Estimates only: a machine-learned model predicted what each named method would give, and no value below is a calculation or measurement. Some random noise has been added.

Result for the (Cd_{Si}–Cr_{i}) defect complex in Si, ML-predicted HSE06 hybrid DFT level, complex binding energy (> 0 is attractive) for neutral pair from neutral constituents: 1.8 eV.
Next is the Pd_i defect added to the In4V complex in diamond cubic Si (Fd-3m), where ML-predicted HSE06 hybrid DFT puts the capture energy (drop in energy on adding one neutral interstitial to the neutral cluster) at 1.50 eV.
The ML-predicted HSE06 hybrid DFT result for the binding energy E$_b$ (neutral defects, positive if bound) of the iron-chlorine pair ($\mathrm{Fe_{Si}}$–$\mathrm{Cl_{i}}$) in diamond cubic silicon is 1.01 eV.
Property: binding energy (positive if they attract) (between neutral defects); system: a nickel substitutional on germanium paired with tungsten in an interstitial position in zinc blende Si0.5Ge0.5 (ordered alloy structure); ML-predicted HSE06 hybrid DFT value: 1.7 eV.
For the stepwise interstitial binding energy for the W_i defect attached to a complex of one vacancy and four Mg on adjoining lattice sites in diamond-cubic Ge (Fd-3m) (remark: all defects neutral), the ML-predicted HSE06 hybrid DFT value is 2.53 eV.
In the case of the Ru interstitial held at the SiV cluster in diamond-cubic Ge (#227), the neutral-interstitial binding energy from ML-predicted HSE06 hybrid DFT is 4.59 eV.
For W_{i}–Cu_{i} in zinc-blende SiGe (ordered alloy structure), ML-predicted HSE06 hybrid DFT gives the E_bind (isolated defects minus complex) for neutral pair from neutral constituents as about 0.7 eV.
Next is an interstitial Ru atom trapped by a monovacancy with four Bi substituted in its first shell in Si (elemental silicon), where ML-predicted HSE06 hybrid DFT puts the trapping energy (energy released when the neutral cluster binds one more neutral interstitial) at 0.78 eV.
ML-predicted HSE06 hybrid DFT sequential binding energy (energy with which the preformed neutral cluster holds one further neutral interstitial) for one Mn atom in an interstitial position held at a monovacancy with one P substituted in its first shell in diamond-cubic Ge: 3.91 eV.
As for Br on Ge's site next to interstitial Nb in zinc-blende SiGe (F-43m, an ordered alloy), the association energy for neutral defects (positive means attraction) with ML-predicted HSE06 hybrid DFT comes out at 1.8 eV.
